Machine-learning estimates for known or invented materials (not first-principles results).

ML-r2SCAN+rVV10 run on TiN(001) on GaPO4(01−12) (berlinite structure) (remark: this method failed a lab check) finished: work of separation = 1.22 J/m²
ML-r2SCAN+rVV10 run on Pt(001) in contact with S-ended Ti2SC(0001) (remark: this method failed a lab check) finished: work of separation = 2.35 J/m²
ML-r2SCAN+rVV10 run on CuAu(101) in contact with SrO(001) (remark: this method failed a lab check) finished: work of separation = 0.89 J/m²
ML-r2SCAN+rVV10 run on Mo(110) in contact with B-ended AlB2(10−14) (remark: this method failed a lab check) finished: work of separation = 4.21 J/m²
ML-r2SCAN+rVV10 run on Ag(001) in contact with Sn-ended Ti2SnC(0001) (remark: this method failed a lab check) finished: work of separation = 1.91 J/m²
ML-r2SCAN+rVV10 run on La(111) in contact with Ca-ended CaZrO3(010) (remark: this method failed a lab check) finished: work of separation = 1.34 J/m²
ML-r2SCAN+rVV10 run on Cr(110) on Sn-ended CaSnO3(010) (orthorhombic perovskite structure) (remark: this method failed a lab check) finished: work of separation = 3.23 J/m²
ML-r2SCAN+rVV10 run on Cd(0001) on SrF2(111) (fluorite structure) (remark: this method failed a lab check) finished: work of separation = 0.35 J/m²
ML-r2SCAN+rVV10 run on Ba(110) on LaAlO3(11−20) (rhombohedral perovskite structure) (remark: this method failed a lab check) finished: work of separation = 1.04 J/m²
ML-r2SCAN+rVV10 run on Cu(001) in contact with V-ended SrVO3(001) (remark: this method failed a lab check) finished: work of separation = 1.41 J/m²
ML-r2SCAN+rVV10 run on CuPd(110) on HfO2(101) (tetragonal zirconia structure) (remark: this method failed a lab check) finished: work of separation = 1.25 J/m²
ML-r2SCAN+rVV10 run on Os(0001) in contact with Zr-ended SrZrO3(010) (remark: this method failed a lab check) finished: work of separation = 1.61 J/m²